Output of a DFT surrogate for materials that may not exist (not simulated directly):

monoclinic CdTiNb₂O₈(310) in C2/c
functional: an ML model of the study of adsorption in HSE06+D4 (starting from r2SCAN's structures)
adsorption energy E_ads of CO calculated using HSE06 with the D4 dispersion correction: -0.65 eV

trigonal Hf₂Zr₃Ir₄(10-13) in P-3m1
functional: ML-BEEF-vdW, on RPBE's structures
BEEF-vdW-computed energy of adsorption for OH: -2.10 eV

monoclinic Ag₂ZnGeS₄(010) in Pc
functional: an ML model of the study of adsorption in HSE06+D4 (starting from r2SCAN's structures)
HSE06-D4 E_ad of S: 0.88 eV

orthorhombic ZrAuMg(130) in Cmcm
functional: ML-DFT (r2SCAN)
E_ads(O) from r2SCAN: -2.86 eV

cubic Co₂ZnBa(111) in Fm-3m
functional: ML-BEEF-vdW, on RPBE's structures
H adsorption energy (BEEF-vdW): -0.45 eV

cubic LaMg₃(111) in Fm-3m
functional: ML-RPBE
ΔE_H (RPBE): -0.56 eV

orthorhombic FeCo₁₄Ni(111) in Amm2
functional: ML-RPBE
ΔE_H (RPBE): -0.46 eV

SrZrFe9Ag in Imm2, (112) surface
functional: ML-RPBE
ΔE_S (RPBE): -2.68 eV

monoclinic TaGeAs(20-1) in C2/m
functional: ML-DFT (r2SCAN)
E_ads(H) from r2SCAN: -0.16 eV

tetragonal ErTaSi(111) in P4/nmm
functional: an ML model of the study of adsorption in HSE06+D4 (starting from r2SCAN's structures)
HSE06-D4 E_ad of O: -3.03 eV

orthorhombic VCu₃O₄(010) in Pmn2₁
functional: ML-DFT (r2SCAN)
E_ads(O) from r2SCAN: 2.27 eV

orthorhombic CrTi₂N₃(103) in Immm
functional: an ML model of the study of adsorption in HSE06+D4 (starting from r2SCAN's structures)
adsorption energy E_ads of OH calculated using HSE06 with the D4 dispersion correction: -0.83 eV

tetragonal NiPd₃Ga₂(111) in P4/mmm
functional: an ML model of the study of adsorption in HSE06 (starting from r2SCAN's structures)
energy of hydrogen adsorption with the Heyd–Scuseria–Ernzerhof (HSE06) functional: -0.53 eV

Y2Rh in Pnma, (001) surface
functional: an ML model of the study of adsorption in HSE06 (starting from r2SCAN's structures)
H₂O adsorption energy (HSE06): -0.85 eV

NbCrCo2 in I4/mmm, (101) surface
functional: ML-DFT (r2SCAN)
OH adsorption energy using the regularized-restored SCAN (r²SCAN) functional: -1.80 eV

SrRu2O6 in P-31m, (10-11) surface
functional: ML-RPBE
RPBE adsorption energy of CH₃: 0.55 eV

orthorhombic AsGe₄(101) in Pnma
functional: an ML model of the study of adsorption in HSE06+D4 (starting from r2SCAN's structures)
adsorption energy E_ads of OH calculated using HSE06 with the D4 dispersion correction: -0.46 eV

orthorhombic Sr₂RhIr₂(114) in Immm
functional: an ML model of the study of adsorption in HSE06 (starting from r2SCAN's structures)
CO adsorption energy (HSE06): -2.63 eV

cubic Rh₁₆Se₇(110) in I-43m
functional: ML-RPBE
ΔE_C (RPBE): 1.92 eV

rhombohedral Sc₂SbN(10-14) in R-3m
functional: ML-RPBE
ΔE_H (RPBE): -0.02 eV

monoclinic ScRhCuZn(010) in Pm
functional: ML-BEEF-vdW, on RPBE's structures
H adsorption energy (BEEF-vdW): -0.49 eV

monoclinic Hf₃SnBi₅(013) in P2/m
functional: ML-RPBE
ΔE_O (RPBE): -1.62 eV

rhombohedral Ni₂AuCo₄(10-14) in R-3m
functional: an ML model of the study of adsorption in HSE06+D4 (starting from r2SCAN's structures)
HSE06-D4 E_ad of F: -0.62 eV

triclinic Ba₉CaGa₁₉Cu₆(111) in P1
functional: ML-RPBE
ΔE_O (RPBE): -1.32 eV